| Crystal | Symmetry | Theory | Remark | Result |
|---|---|---|---|---|
| P-3m1 BaMg2Bi2(0001) on R-3m GeSb2Te4(0001) | - | ML-r²SCAN+rVV10 | this method failed a lab check | W_sep 0.4 J/m² |
| K₃Rb₃Zr₄I₁₄ | Fm3̄m, no. 225 | ML-r2SCAN | - | r2SCAN high-frequency relative permittivity 4.4 |